# Properties predicted by machine learning for materials that may not exist

ZnTl2SiP4 in I-42m by ML-r²SCAN => formation energy per atom -0.09 eV per atom